Surrogate-model predictions

m-ZrO2, single Li atom replacing Zr in the first coordination shell of Ga occupying one Zr site by ML-estimated HSE06 (remark: shallow levels aren't counted) => charge transition level (0/-1) below the conduction band minimum 4.09 eV
2H-WS2 in P63/mmc, Al on W's site next to interstitial Cl by estimated HSE06 (remark: shallow levels aren't counted) => transition level below conduction band (0/-1) 1.41 eV